Surrogate-model predictions

- P63/mmc Ti(10-11) on R-3c LaAlO3(10-14): surrogate r2SCAN+rVV10 (remark: this method failed a lab check: work of separation) work of separation per unit area 2.42 J m-2
- V2B3(010) [Cmcm] on a Fe2B(101) [I4/mcm] substrate: surrogate r2SCAN+rVV10 work of separation per unit area 4.93 J m-2
- TbTe(100) [Fm-3m] on a K2PdCl4(001) [P4/mmm] substrate: surrogate r2SCAN+rVV10 (remark: this method failed a lab check: work of separation) work of separation per unit area 0.78 J m-2
- Fd-3m ZrMo2(110) on P42/mnm MoO2(101): surrogate r2SCAN+rVV10 work of separation per unit area 3.98 J m-2
- WSi2(110) [I4/mmm] on a Co(100) [Fm-3m] substrate: surrogate r2SCAN+rVV10 work of separation per unit area 4.43 J m-2
- TiAl(101) on B-ended MoB2(0001) (rhombohedral MoB2 structure): surrogate r2SCAN+rVV10 (remark: this method has passed no lab check, and failed one on pairs that react) interface separation energy 4.57 J m-2
- GaS(0001) [P6_3/mmc] on a SrCaSi(001) [Pnma] substrate: surrogate r2SCAN+rVV10 work of separation per unit area 0.79 J m-2
- Ti3AlC(100) [Pm-3m] on a Cr(100) [Im-3m] substrate: surrogate r2SCAN+rVV10 work of separation per unit area 4.05 J m-2
- Pd2Ge(10-10) [P-62m] on a SmRh(110) [Pm-3m] substrate: surrogate r2SCAN+rVV10 work of separation per unit area 2.9 J m-2
- Al(111) [Fm-3m] on a Co2B(110) [I4/mcm] substrate: surrogate r2SCAN+rVV10 work of separation per unit area 4.35 J m-2
- RbLuSe2(10-14) [R-3m] on an InS(010) [Pnnm] substrate: surrogate r2SCAN+rVV10 work of separation per unit area 0.84 J m-2
- PtGe(001) [Pnma] on a Si3N4(10-10) [P31c] substrate: surrogate r2SCAN+rVV10 (remark: this method failed a lab check: work of separation) work of separation per unit area 2.14 J m-2
- Sr(001) deposited on layered boron nitride-type BN(0001): surrogate r2SCAN+rVV10 (remark: this method failed its lab check) interface separation energy 0.26 J m-2
- SrSn2As2(0001) [R-3m] on a DyH2(111) [Fm-3m] substrate: surrogate r2SCAN+rVV10 work of separation per unit area 0.81 J m-2
- I41/amd NbBO4(100) on I4/mmm Sr2TiO4(110): surrogate r2SCAN+rVV10 work of separation per unit area 1.84 J m-2
- Ni3P(110) [I-4] on an Y5Si3(10-10) [P6_3/mcm] substrate: surrogate r2SCAN+rVV10 work of separation per unit area 2.95 J m-2
- LiPb(01-12) [R-3m] on a ScNi2(111) [Fd-3m] substrate: surrogate r2SCAN+rVV10 work of separation per unit area 2.17 J m-2
- R-3m Bi(0001) on Fm-3m MgSe(100): surrogate r2SCAN+rVV10 (remark: this method failed a lab check: work of separation) work of separation per unit area 0.37 J m-2
- NiMnSb(111) [F-43m] on a Dy(0001) [P6_3/mmc] substrate: surrogate r2SCAN+rVV10 work of separation per unit area 2.69 J m-2
- LuIr2(111) [Fd-3m] on a Ti2GaN(10-11) [P6_3/mmc] substrate: surrogate r2SCAN+rVV10 work of separation per unit area 3.98 J m-2
- RuP2(010) [Pnnm] on a Ba5Ta4O15(0001) [P-3m1] substrate: surrogate r2SCAN+rVV10 work of separation per unit area 0.39 J m-2
- ZnAl2S4(100) [Fd-3m] on a Rb2O(110) [Fm-3m] substrate: surrogate r2SCAN+rVV10 work of separation per unit area 1.17 J m-2
- Fm-3m Cu(100) on Pnnm CaCl2(010): surrogate r2SCAN+rVV10 (remark: this method failed a lab check: work of separation) work of separation per unit area 0.53 J m-2
- Ba2OTe(001) [P4/nmm] on a Ba2PbO4(001) [I4/mmm] substrate: surrogate r2SCAN+rVV10 work of separation per unit area 0.44 J m-2
- Ta5N6(0001) [P6_3/mcm] on a Ge(111) [Fd-3m] substrate: surrogate r2SCAN+rVV10 (remark: this method failed a lab check: work of separation) work of separation per unit area 2.44 J m-2
- BiSe2(100) [C2/m] on a Ba2ZrO4(001) [I4/mmm] substrate: surrogate r2SCAN+rVV10 work of separation per unit area 0.77 J m-2
- Sn(100) deposited on TaB(101): surrogate r2SCAN+rVV10 (remark: this method has passed no lab check, and failed one on pairs that react) interface separation energy 2.19 J m-2
- YSi2(11-20) [P6/mmm] on a SrCN2(01-12) [R-3m] substrate: surrogate r2SCAN+rVV10 (remark: this method failed a lab check: work of separation) work of separation per unit area 0.87 J m-2
- MgSe2(110) [Pa-3] on a CdZnTe2(100) [P-4m2] [zincblende (110)] substrate: surrogate r2SCAN+rVV10 work of separation per unit area 0.83 J m-2
- P63/mmc CuS(0001) on P63mc ZnO(0001)B: surrogate r2SCAN+rVV10 (remark: this method failed a lab check: work of separation) work of separation per unit area 1.44 J m-2
- Nb5Se4(100) [I4/m] on a HfSi(210) [Pnma] substrate: surrogate r2SCAN+rVV10 work of separation per unit area 0.92 J m-2
- FeSn(20-21) [P6/mmm] on a CrB(111) [Cmcm] substrate: surrogate r2SCAN+rVV10 work of separation per unit area 3.04 J m-2